ML-r²SCAN+U predicts that the (01-12) surface of MgMnAl2O6 in R3 has a surface energy of 1.72 J/m2. ML-DFT (r2SCAN) predicts that tetragonal Sc-Rh-Pb compound Sc2Rh3Pb2 in P4/mmm, tetragonal has a predicted band gap of 0.00 eV. ML-DFT (r2SCAN) gives F-terminated diamond (111) with a Ni2P overlayer an interface energy of -4.16 J/m². ML-r²SCAN+rVV10 with HSE06 band edges gives a Hf (0001)/YVO4 (100) stack an electron barrier of 0.30 eV. ML-HSE06 + SOC gives Al0.0625Ga0.9375As0.8125Sb0.1875/MgS on GaAs(001) (remark: this method failed a lab check) an electron barrier from the first layer into the second of 0.46 eV. ML-r²SCAN+rVV10 gives 71Sc2O3-19Al2O3-10Ta2O5 glass (mol%) (remark: a learned potential made the glass) a density of 4.37 g/cm³. ML-r²SCAN+rVV10 gives rhombohedral GaBeSiP3 in R3m, rhombohedral a predicted band gap of 0.55 eV. ML-r²SCAN+U predicts that CaFeMoO4 in Pmc21 has a shear modulus of 75 GPa. ML-r²SCAN+rVV10 predicts that monoclinic C6H6ONBr in P21, monoclinic has an electron effective mass of 4.6 m_e. ML-r²SCAN+rVV10 gives the (110) surface of HfP2S6 in Fdd2 an ionization potential of 6.38 eV. ML-r²SCANh gives triclinic AlAgSi3O8 in P-1, triclinic a static dielectric constant of 5.78. ML-DFT (r2SCAN) gives the (112) surface of Sc3CuO in Imma a surface energy of 1.66 J/m2. ML-r²SCAN+rVV10 gives bilayer NaPH2O2 (remark: this method failed a lab check) a work of separation of 0.175 J/m². ML-r²SCAN, quasi-harmonic to first order gives hexagonal zirconium scandium nitride Zr15Sc2N21 in P63mc, hexagonal a mean linear thermal expansion at 300 K by r2SCAN of 7.5 10⁻⁶/K. ML-DFT (r2SCAN) predicts that monoclinic calcium zinc tin oxide CaZnSn2O6 in C2/c, monoclinic has a hole mass of 3.01 m_e. an ML model of a dielectric-dependent hybrid + SOC predicts that NaTa0.75Sb0.25O3/AgTa0.25Nb0.75O3 (substrate: Ba0.5Pb0.5TiO3(001)) (remark: this method failed a lab check) has an electron barrier from the first layer into the second of -0.98 eV. ML-DFT (r2SCAN) gives crystalline ReNb on an amorphous Al2O3 substrate, with 2 interfacial O atoms per nm² (remark: a learned potential made the glass) a unrelaxed work of separation of 2.64 J/m². ML-r²SCAN+rVV10 predicts that trigonal GeS2 in P-3m1, trigonal has a mean linear thermal expansion at 300 K of 13.2 ppm/K. ML-RPBE gives the (110) surface of Ni2RuZnN in P4/mmm an adsorption energy of H2O by RPBE of -0.36 eV. ML-r²SCAN+rVV10 gives 75HfO2-25CaO glass (mol%) (remark: a learned potential made the glass) a Young's modulus of 125 GPa. ML-r²SCAN with HSE06 band edges predicts that the O_P defect in orthorhombic ZnTeP14 in Pnma, orthorhombic (remark: further charges may be stable) has a transition level above valence band (0/-1) of 1.25 eV. ML-DFT (r2SCAN) gives amorphous Se88Mg12 oxide (remark: a learned potential made the glass) a formation energy of -1.57 eV/atom. ML-r²SCAN, quasi-harmonic to first order gives cubic Bi-Ir-Pt compound Bi3Ir2Pt2 in I-43d, cubic a mean linear thermal expansion at 300 K by r2SCAN of 11.3 10⁻⁶/K. ML-hybrid DFT (HSE06) gives the Mg_In defect in monoclinic indium oxide In2O3 in Cc, monoclinic (remark: further charges may be stable) a transition level above valence band (0/-1) of 0.71 eV.